Output of a DFT surrogate for known or invented materials (not first-principles results)

Task: estimate the ML-r²SCAN result for Mn3ZnGa9Co12Pt8 in C2/m.
Answer: ΔHf -0.4 eV atom⁻¹

Task: estimate the ML-r²SCAN result for a film of Ru3Pd on a-ZrO2 (remark: a learned potential made the glass; this method failed a lab check).
Answer: effective workfunction Φ_eff 4.5 eV

Task: estimate the ML-r²SCAN result for ScZrZn6 in Amm2.
Answer: Drude plasma frequency 4.1 eV

Q: What does ML-r²SCAN+rVV10 give for melt-quenched amorphous Si0.62P0.21Ca0.17O1.94 (remark: a learned potential made the glass)?
A: The elastic modulus is 58 GPa.

Q: What does ML-r²SCAN give for TaTc2Co2ZrB3 in #14?
A: The B0 is 281 GPa.

Task: estimate the ML-r²SCAN with HSE06 band edges result for the Ga vacancy in CaGa2As2 in #166 (remark: further charges may be stable).
Answer: trap level Et − Ev (−/0) 0.0 eV

Q: What does ML-r²SCAN+D3 give for melt-quenched amorphous Se0.86As0.14 (remark: a learned potential made the glass)?
A: The estimated energy gap excluding band tails is 1.6 eV.

Task: estimate the ML-r²SCAN result for FC8 in #70.
Answer: shear modulus μ 105 GPa

Q: What does ML-HSE06 give for Zn15Hf16GeO48 in #1?
A: The estimated bandgap is 3.7 eV.

Task: estimate the ML-r²SCAN+rVV10 result for the (100) facet of ZrSn(AlO3)2 in #65.
Answer: ionisation energy 5.8 eV

Q: What does ML-r²SCAN give for CuRhSe in #8?
A: The shear modulus μ is 30 GPa.

Q: What does ML-r²SCAN give for a film of largely disordered Re3Ca on a-HfO2 (remark: a learned potential made the glass)?
A: The unrelaxed interfacial separation energy per unit area is 3.9 J m⁻².